Rough figures, taken from calculations and perturbed at random

At the approximate HSE06 hybrid DFT level, a pair made of Al-site La and an O vacancy (La$_\text{Al}$–V$_\text{O}$) in alpha-aluminum(III) oxide (R-3c, No. 167) (remark: a lower state of La_Al–v_O(+3) may be missing) shows a transition level ε(2+/3+) measured from the VBM of 0.55 eV.
At the approximate HSE06 hybrid DFT level, a pair made of Zr-site Hf and Zr-site Mg (Hf$_\text{Zr}$–Mg$_\text{Zr}$) in monoclinic zirconium(IV) oxide (remark: the host may rearrange around Hf_Zr–Mg_Zr(+1); the host may rearrange around Mg_Zr(+2)) shows an E$_{b}$ for Fermi level at the host's own trapped hole's level (energy released on pairing) of 0.04 eV.
According to approximate HSE06 hybrid DFT, N on O's site next to Y on Hf's site in HfO2 (Pca21) (remark: N_O–Y_Hf(+4) has rearranged away from the named sites; N_O–Y_Hf(+4) may not be converged) has a transition level ε(2+/4+) measured from the VBM of 1.09 eV.
According to approximate HSE06 hybrid DFT, a Ga vacancy (V$_\text{Ga}$) in beta-gallium sesquioxide (C2/m, No. 12) (remark: the host may rearrange around v_Ga(-2); v_Ga can rearrange into a lower defect) has a transition level ε(3-/2-) measured from the VBM of 1.78 eV.
According to approximate HSE06 hybrid DFT, Mg on Si's site next to Mg on Si's site in 4H-SiC (P63mc) (remark: Mg_Si–Mg_Si can rearrange into a lower defect) has a transition level ε(2-/-) measured from the VBM of 1.09 eV.
At the approximate r2SCAN meta-GGA level, Fe diffusing interstitially in Si (elemental silicon) (net charge 0, unpaired electrons: 2) shows an E$_{m}$ (3D) of 0.61 eV.
At the approximate r2SCAN meta-GGA level, Ag diffusing interstitially in GaN (gallium mononitride) (singly positive) shows a barrier to migration along the (0 0 1) plane of 0 eV.
According to approximate HSE06 hybrid DFT, a pair made of Al-site Li and Al-site Zn (Li$_\text{Al}$–Zn$_\text{Al}$) in AlN (aluminium nitride) has an E$_{b}$ for E$_{F}$ at the CBM (energy released on pairing) of -1.65 eV.
According to approximate HSE06 hybrid DFT, a pair made of Hf-site Ga and Hf-site W (Ga$_\text{Hf}$–W$_\text{Hf}$) in ordered Hf$_{0.5}$Zr$_{0.5}$O$_{2}$ (Pc, No. 7) (ordered alloy phase) (remark: a level of Ga_Hf–W_Hf may be missing) has a transition level ε(2-/-) measured down from the CBM of 0.9 eV.
According to approximate r2SCAN meta-GGA, Ru diffusing interstitially in C (carbon) (Fd-3m, No. 227) (diamond-cubic, net charge 0, unpaired electrons: 2) (remark: If the spin changes on the way, to 0 unpaired electrons, the barrier in r2SCAN could be as low as 4.01 eV; If the spin changes on the way, to 0 unpaired electrons, the barrier in HSE06 could be as low as 3.85 eV) has an E$_{m}$ (3D) of 3.59 eV.
According to approximate r2SCAN meta-GGA, Ti diffusing interstitially in ZnO (zinc monoxide) (net charge +4) (remark: In r2SCAN a form with the displaced host atom further from the guest, or the host further rearranged, lies up to 0.5 eV below the lowest compact form) has a barrier to migration along the (0 0 1) plane of 1.04 eV.
According to approximate HSE06 hybrid DFT, a hafnium–oxygen divacancy (V$_\text{Hf}$–V$_\text{O}$) in hafnon (hafnium(IV) silicate) has a transition level ε(3-/2-) measured from the VBM of 4.72 eV.
According to approximate HSE06 hybrid DFT, Hf on Si's site next to Hf on Si's site in alpha-quartz SiO2 (P3221) has an E$_{b}$ for Hf$_\text{Si}^{0}$ + Hf$_\text{Si}^{0}$ ⇌ (Hf$_\text{Si}$-Hf$_\text{Si}$)$^{0}$ (energy released on pairing) of -0.46 eV.